Surrogate-model predictions

- monoclinic HfO2 (P21/c), (Te_O–v_O) defect complex: ML-HSE06 binding energy E_b for neutral defects (> 0 is attractive) 1.02 eV
- 4H-SiC (P63mc), migration of the Ti interstitial, q=0: surrogate HSE06 migration barrier 2.67 eV